Predictions of a model fitted to DFT for known or invented materials (not calculations):

| formula | symmetry | functional | IR intensity summed over all modes [km/mol] |
|---|---|---|---|
| Ca2YAgSe4 | P2/m, no. 10 | ML-r²SCAN | 2416 |
| Ca2ScAgO4 | P2/m, no. 10 | ML-r²SCAN | 6503 |
| LaYIn2S4 | P2/m | ML-r²SCAN+rVV10 and r²SCAN | 4070 |
| PdSiCr4S8 | F-43m, no. 216 | ML-r²SCAN and PBEsol+U | 3936 |
| Mn3SnHg3IrS7 | P-1, no. 2 | ML-r²SCAN | 3751 |
| Li2Dy3AgO6 | I-42d | ML-r²SCAN | 8596 |
| ErCrTeO6 | P-31c, no. 163 | ML-r²SCAN+U and HSE06 | 6703 |
| Ta2Te3O11 | P2_12_12, no. 18 | ML-r²SCAN | 21401 |